Please note that all values here are machine-learned estimates of the indicated method's results, not actual calculations or measurements. Some random noise has been added.

For a system consisting of Sr occupying one Ge site immediately neighbouring an extra Au atom between lattice sites in SiGe (F-43m) (remark: all defects neutral), the ML-HSE06 defect-pair binding energy is 2.96 eV.
Note that the ML-HSE06 binding energy (neutral pair relative to its separate neutral parts, positive if bound) for the Mg_Si substitutional defect next to a single N atom replacing Si in Si is about 2.8 eV.
If ML-HSE06 is used for a vacancy with one Te and two Sn on neighbouring lattice sites in silicon, the resulting total complex binding energy (summed formation energies of the neutral constituents minus that of the neutral cluster) is 4.74 eV.
Within the ML-HSE06 approximation, the binding energy (neutral pair relative to its separate neutral parts, positive if bound) for the nearest-neighbour configuration of La occupying one Si site and Y substituting for Si in Si takes the value about 2.36 eV.
Note on a single O atom replacing Si next to the Bi-on-Si substitution in SiGe, ordered as zinc blende (the real alloy is random): pair dissociation energy (energy needed to split the neutral pair into isolated neutral defects) with ML-HSE06 is about 0.90 eV.
When the defect in Ge (Fd-3m) made by adding an interstitial Ru atom to the vacancy-centred C2V cluster (remark: all defects neutral) is treated with ML-HSE06, the incremental interstitial binding energy is 4.3 eV.
For the pairwise binding energy for the nearest-neighbour configuration of one Sc atom in an interstitial position and Fe on the Si sublattice in SiGe (F-43m) (remark: all defects neutral), the ML-HSE06 value is 2.0 eV.
Result for a single Ru interstitial and the C interstitial in adjacent positions in the SiGe lattice, ML-HSE06 level, pair binding strength (energy by which the neutral pair lies below its separate neutral constituents): about 1.07 eV.
According to ML-HSE06, the binding energy (energy released when two neutral defects form a neutral pair) for a complex of a single Be atom replacing Ge and an extra Ag atom between lattice sites at nearest-neighbour separation in SiGe, ordered as zinc blende (the real alloy is random) equals 1.8 eV.
With exchange and correlation described by ML-HSE06, the overall binding energy for a complex of one vacancy and two C and one In on adjoining lattice sites in Si (Fd-3m) (remark: all defects neutral) is 2.61 eV.
For silicon with an interstitial Sc atom sitting right next to an interstitial Ti atom, the neutral complex binding energy expected from ML-HSE06 is 1.3 eV.
If ML-HSE06 is used for the dopant-decorated vacancy Se2GeV in Si (remark: all defects neutral), the resulting total cluster binding energy is about 5.82 eV.
Note that the ML-HSE06 binding energy (energy released when two neutral defects form a neutral pair) for a substitutional Ga atom directly beside Ni on the Ge sublattice in germanium is 0.36 eV.
Estimated defect-defect binding energy for an extra S atom between lattice sites next to Ru at an interstitial site in Si (remark: all defects neutral) (ML-HSE06): 0.63 eV.
System: a dopant-vacancy complex of composition Bi3V in germanium with an extra Ta atom between lattice sites attached (remark: all defects neutral); functional: ML-HSE06; incremental interstitial binding energy: 1.7 eV.
